Machine-learning estimates for materials that may not exist (not first-principles results):

Cd(0001) on SiO2(100) (rutile structure) by ML-r2SCAN+rVV10 (remark: this method failed a lab check) → work of separation 0.30 J m⁻²